Surrogate-model predictions

ML-estimated r2SCAN+rVV10 predicts that P63/mmc carbon(0001)/Fm-3m strontium chloride (111) (remark: this method failed a lab check: work of separation) has a work of separation of 0.05 J/m².

ML-estimated r2SCAN+rVV10 predicts that P-31c Ti6O(0001)/Im-3m sodium(111) has a work of separation of 1.35 J/m².

ML-estimated r2SCAN+rVV10 predicts that P63/mmc thallium(0001)/I4/mcm strontium disulfide (001) (remark: this method failed a lab check: work of separation) has a work of separation of 0.41 J/m².

ML-estimated r2SCAN+rVV10 predicts that I4/mmm Cs2HgO2(101) on Pm-3m TlBr(110) has a work of separation of 0.44 J/m².

ML-estimated r2SCAN+rVV10 gives P3121 aluminum phosphate (0001)/Fdd2 palladium tetrafluoride (100) a work of separation of 1.25 J/m².

ML-estimated r2SCAN+rVV10 predicts that R-3c titanium(III) oxide (01-12)/P3121 aluminum phosphate (10-10) (remark: this method failed a lab check: work of separation) has a work of separation of 1.28 J/m².

ML-estimated r2SCAN+rVV10 gives P6/mmm BaAg5(10-10)/I4/mcm dicobalt boride (110) a work of separation of 2.7 J/m².

ML-estimated r2SCAN+rVV10 gives I-4 Ti3Ge(101)/R-3m B13C2(01-12) a work of separation of 4.6 J/m².

ML-estimated r2SCAN+rVV10 gives P-6m2 WN(10-10) on I4/mcm Ta2B(001) a work of separation of 4.24 J/m².

ML-estimated r2SCAN+rVV10 gives Pnma Ir3Si4(100)/Pm-3m YPt3(100) a work of separation of 4.59 J/m².

ML-estimated r2SCAN+rVV10 predicts that the scandium(0001)/WC-terminated ζ-Fe2N-structured ditungsten carbide (110) interface (remark: this method has passed no lab check, and failed one on pairs that react) has a work of separation of 4.36 J/m².

ML-estimated r2SCAN+rVV10 gives Pm-3m SrMg(100)/Pm-3m cesium bromide (100) (remark: this method failed a lab check: work of separation) a work of separation of 0.32 J/m².

ML-estimated r2SCAN+rVV10 predicts that P4/mmm Ba2Nb5O9(001)/P-6m2 tungsten carbide (10-10) has a work of separation of 3.09 J/m².

ML-estimated r2SCAN+rVV10 gives Pm-3m MgAg(110) on Pna21 BiInO3(100) (remark: this method failed a lab check: work of separation) a work of separation of 1.67 J/m².

ML-estimated r2SCAN+rVV10 predicts that Fd-3m LuIr2(110) on Pnnm RuAs2(010) (remark: this method failed a lab check: work of separation) has a work of separation of 3.03 J/m².

ML-estimated r2SCAN+rVV10 predicts that Li(110) on Nb-ended Nb2AlC(0001) (211 MAX structure) (remark: this method has passed no lab check, and failed one on pairs that react) has a work of separation of 2.4 J/m².

ML-estimated r2SCAN+rVV10 predicts that I4/mmm tungsten disilicide (101)/P-31m strontium metaantimonate (11-20) (remark: this method failed a lab check: work of separation) has a work of separation of 2.51 J/m².

ML-estimated r2SCAN+rVV10 gives Pm-3m AuZn(110) on I-42d CuInSe2(101) (remark: this method failed a lab check: work of separation) a work of separation of 1.02 J/m².

ML-estimated r2SCAN+rVV10 predicts that P4/mmm manganese aluminum (001)/Fm-3m SnF3(100) (remark: this method failed a lab check: work of separation) has a work of separation of 1.41 J/m².

ML-estimated r2SCAN+rVV10 gives Fm-3m aluminum(111)/I4/m Ti5Te4(100) a work of separation of 0.58 J/m².

ML-estimated r2SCAN+rVV10 predicts that Fd-3m Ti2C(110) on Fm-3m Au(110) has a work of separation of 4.43 J/m².

ML-estimated r2SCAN+rVV10 predicts that P63/mmc Mo2GaC(0001)/Fm-3m K2Pt(111) (remark: this method failed a lab check: work of separation) has a work of separation of 1.87 J/m².

ML-estimated r2SCAN+rVV10 predicts that P63/mmc titanium aluminum carbide 312 (0001)/R-3m thallium antimony telluride (0001) (remark: this method failed a lab check: work of separation) has a work of separation of 1.76 J/m².

ML-estimated r2SCAN+rVV10 predicts that R-3m PdCoO2(01-15)/P21/m titanium trisulfide (001) (remark: this method failed a lab check: work of separation) has a work of separation of 1.21 J/m².